# Output of a DFT surrogate for known or invented materials (not simulated directly)

Calculations on Mg2 Ni3 Ta1 in P6₃/mmc with ML-DFT-r2SCAN yield a smallest eigenvalue of the unscreened plasma frequency tensor of 2.75 eV.

Calculations on CaLa6Zn5 in Cmmm with ML-DFT-r2SCAN yield a smallest eigenvalue of the unscreened plasma frequency tensor of 2.20 eV.

With ML-DFT-r2SCAN, we obtain for Ge2 Rh4 Y1 Zn1 in P6̄m2 a smallest eigenvalue of the unscreened plasma frequency tensor of 2.71 eV.

With ML-r2SCAN+rVV10, we obtain for As4 Ca1 Cu7 Hf8 in Immm a smallest eigenvalue of the unscreened plasma frequency tensor of 1.49 eV.

Calculations on Mo1 Pd2 Sc2 Zn5 in P4/mbm with ML-DFT-r2SCAN yield a smallest eigenvalue of the unscreened plasma frequency tensor of 2.31 eV.

With ML-DFT-r2SCAN, we obtain for Au10 Ba1 Cu1 in Pmmm a smallest eigenvalue of the unscreened plasma frequency tensor of 4.10 eV.

Calculations on Ba2 In1 Zn2 in Cmmm with ML-DFT-r2SCAN yield a smallest eigenvalue of the unscreened plasma frequency tensor of 3.18 eV.

With ML-DFT-r2SCAN, we obtain for Mn2RhSi in I4/mmm a smallest eigenvalue of the unscreened plasma frequency tensor of 2.76 eV.

Calculations on Fe1 Ge2 Ni2 Pd1 in P4mm with ML-DFT-r2SCAN yield a smallest eigenvalue of the unscreened plasma frequency tensor of 2.65 eV.

Calculations on Ca11Mg2Ga8Ag in R-3m with ML-DFT-r2SCAN yield a smallest eigenvalue of the unscreened plasma frequency tensor of 3.42 eV.

Calculations on Ca1 Fe1 In1 in C2/m with ML-DFT-r2SCAN yield a smallest eigenvalue of the unscreened plasma frequency tensor of 2.06 eV.

Calculations on Ir1 Sc6 Te2 in P6̄2m with ML-DFT-r2SCAN yield a smallest eigenvalue of the unscreened plasma frequency tensor of 1.47 eV.